Values estimated by a neural network for possibly hypothetical materials (not first-principles results)

[ML-r2SCAN] TaFe₄Ni₅ (space group P4/mmm), Fe–Ta exchange defect, charge: 0: energy cost of swapping two nearby atoms = -0.02 eV
[ML-r2SCAN] Rb₂Sc₂B₂TeO₁₀ (space group P2₁/c): mean linear CTE at 300 K = 7.6 ×10⁻⁶ K⁻¹
[ML-r2SCAN] LaCu3Ru4O12 (space group Im-3), neutral O vacancy, O-rich: formation enthalpy = 3.76 eV
[ML-r2SCAN+rVV10] ZnSiSb₂ (space group I4̄2d), Si–Zn exchange defect, charge: 0: energy cost of swapping two nearby atoms = 1.07 eV
[ML-r2SCAN] Y₂RhGa (space group P4/mmm): B_0 = 87 GPa
[ML-r2SCAN] La₂MgPt₂ (space group Immm): ω_p = 3.83 eV
[ML-r2SCAN+U] Sr₆ZnFe₂MoO₁₄ (space group C2): predicted band-gap energy = 0.03 eV
[ML-r2SCAN+rVV10] Ce6CuReH8O8 (space group Cm), (11-1) surface: work function φ = 3.04 eV